Machine-learning estimates, not calculations

At the ML-predicted DFT (r2SCAN) level, In hopping between interstitial positions in tungsten disulphide (space group P6₃/mmc, No. 194) (bulk 2H, charge state +1) shows a migration barrier of 1.47 eV.
At the estimated DFT (r2SCAN) level, Mn hopping between interstitial positions in ordered Hf₀.₅Zr₀.₅O₂ (space group Pc, No. 7) (ordered ferroelectric, charge state +3) shows a migration barrier of 2.13 eV.
At the ML-estimated DFT (r2SCAN) level, Sb migration by the vacancy mechanism in YOF (space group R-3m) (rhombohedral, on Y's site, paired with a vacancy of Y, charge -3) shows a migration barrier of 2.95 eV.
At the surrogate DFT (r2SCAN) level, F migration by the vacancy mechanism in ZnSe (space group F-43m) (zinc-blende, on Se's site, paired with a vacancy of Se, charge +3) shows a migration barrier of 1.6 eV.
According to ML-predicted DFT (r2SCAN), In migration by the interstitial mechanism in CdTe (space group F-43m) (zinc-blende, charge +1) has a migration barrier of 0.87 eV.
According to ML-estimated DFT (r2SCAN), Si migration by the interstitial mechanism in Ga2O3 (space group C2/m) (β-phase, charge +2) has a migration barrier of 0.97 eV.
At the ML-DFT (r2SCAN) level, N hopping between interstitial positions in silicon carbide (space group P6₃mc, No. 186) (4H, charge state +1) shows a migration barrier of 2.49 eV.
According to ML-estimated DFT (r2SCAN), O-vacancy-assisted migration of O-site I in hafnia (space group Pca2₁, No. 29) (polar orthorhombic, charge state -1) has a migration barrier of 3.35 eV.